| Crystal | Space group | Method | Strongest infrared line's intensity [km/mol] |
|---|---|---|---|
| Rb4OI2 | I4/mmm | ML-r2SCAN+rVV10 and r2SCAN | 580 |
| Sn2CdBeMg3LaP7 | P-1 | ML-r2SCAN+rVV10 and r2SCAN | 1103 |
| HfSc2N2S2 | I4/mmm | ML-r2SCAN meta-GGA | 5473 |
| Y2H3As3O9 | P63/m | ML-r2SCAN meta-GGA | 3513 |
| CdZn4S4Se | Imm2 | ML-r2SCAN+rVV10 and r2SCAN | 681 |
| GeSe | Pnma | ML-r2SCAN+rVV10 and r2SCAN | 237 |
| NbNaTe2 | P-6m2 | ML-r2SCAN+rVV10 and r2SCAN | 137 |
| CsHP2O6 | P-1 | ML-r2SCAN meta-GGA | 3131 |
| Ba3CaH2S3 | P4/mmm | ML-r2SCAN and HSE06 | 2792 |
| LaGeO2N | Pnma | ML-r2SCAN meta-GGA | 938 |
| GaInCdSe2S2 | R-3m | ML-r2SCAN+rVV10 and r2SCAN | 685 |
| CaBa3N2Br2 | Cm | ML-r2SCAN meta-GGA | 1600 |
| MnCu2SiTeS3 | C2/m | ML-r2SCAN meta-GGA | 499 |
| BaMg3C4O12 | R32 | ML-r2SCAN meta-GGA | 5880 |
| PaCaO2N | Fdd2 | ML-r2SCAN meta-GGA | 1523 |
| MgSiS | Pmn21 | ML-r2SCAN+rVV10 and r2SCAN | 313 |
| FeSc2Y2LaS3O6 | P21/m | ML-r2SCAN meta-GGA | 2345 |
| PTe | Cm | ML-r2SCAN+rVV10 and r2SCAN | 66 |
| ZrNAs3O12 | R3c | ML-r2SCAN meta-GGA | 4226 |
| Ac2Te3O12 | Pbcn | ML-r2SCAN meta-GGA | 1705 |
| TiW2O8 | P-3m1 | ML-r2SCAN+rVV10 and r2SCAN | 10023 |
| LaY2GaO6 | Pmmm | ML-r2SCAN meta-GGA | 1297 |
| Nb2Cr2O11 | R-3m | ML-r2SCAN+rVV10 and r2SCAN | 11792 |
| MnGeF4 | C2/c | ML-r2SCAN+U and HSE06 | 421 |
| MnRbN | P4/nmm | ML-r2SCAN+rVV10 and HSE06 | 1266 |
| Mn2SiSe4 | I-42m | ML-r2SCAN meta-GGA | 656 |
| LuGdSiO5 | P21/c | ML-r2SCAN meta-GGA | 875 |
| Si7F16 | Cc | ML-r2SCAN+rVV10 and r2SCAN | 1175 |
| RuSiP | P21/c | ML-r2SCAN meta-GGA | 628 |
| IrSr2SiSe6 | P-1 | ML-r2SCAN meta-GGA | 425 |
| Ca3Sr5Te8 | R-3m | ML-r2SCAN+rVV10 and r2SCAN | 972 |
| MgSr7Ba24O32 | R3m | ML-r2SCAN and HSE06 | 5523 |